YGeO3 (20-1) (C2/m) by ML-r²SCAN+U+rVV10 => surface energy per unit area 1.1 J m⁻²
NiSi2 (110)/1L ZrNCl contact by ML-r²SCAN+rVV10 with HSE06 band edges (remark: this method failed a lab check) => n-type barrier height 0.3 eV
Rh2F5 (C2/c) by ML-r²SCAN => effective hole mass 5 mₑ
GaAsSb (31.25% Sb)/AlAsSb (37.5% Sb) heterojunction, (001) orientation, at the in-plane lattice constant of GaSb by ML-HSE06 with spin–orbit coupling (remark: this method failed a lab check) => band offset VBM(GaAs0.6875Sb0.3125) − VBM(AlAs0.625Sb0.375) 0.5 eV
VLa2 (P6/mmm), (10-11) surface by an ML model of the study of adsorption in HSE06+D4 (starting from r²SCAN's structures) => energy change on hydrogen adsorption using the HSE06 hybrid functional with Grimme's D4 dispersion -1.0 eV
Al0.5625Ga0.4375As0.375Sb0.625/GaAs0.5Sb0.5 on In0.48Ga0.52As(001) by ML-HSE06 with spin–orbit coupling (remark: this method failed a lab check) => band offset VBM(Al0.5625Ga0.4375As0.375Sb0.625) − VBM(GaAs0.5Sb0.5) -0.1 eV
fcc Au, isolated Pt impurity by ML-r²SCAN => ΔH_sol (elemental solute reference) 0.0 eV
MgGe64 (P-43m), paired Mg-on-Ge and Ge-on-Mg antisites, charge: 0 by ML-r²SCAN => formation energy of a close antisite pair 0.9 eV
Hf4NiGa (P4/mcc), (112) surface by ML-PBEsol => work function 3.8 eV
C8H8As2O (P-1) by ML-HSE06 => estimated bandgap 3.6 eV
Zn0.75Cd0.25S0.75Te0.25/InGaP (68.75% In) heterojunction, (001) orientation, at the in-plane lattice constant of InP by ML-HSE06 with spin–orbit coupling (remark: this method failed a lab check) => band offset CBM(In0.6875Ga0.3125P) − CBM(Zn0.75Cd0.25S0.75Te0.25) -0.2 eV
Re4Os3W8C5 (Cmm2) by ML-r²SCAN => resistivity ρ at 300 K 32 μΩ·cm